Machine-learning estimates, not calculations

Q: What does ML-predicted r2SCAN give for titanium interstitial migration in monoclinic HfO2 (charge state +3)?
A: The migration barrier is 2.64 eV.